At the ML-r2SCAN+rVV10 level, Sr2FeO3Br (001) (space group P4/nmm, tetragonal) shows an ionization potential (IP) of 6.44 eV.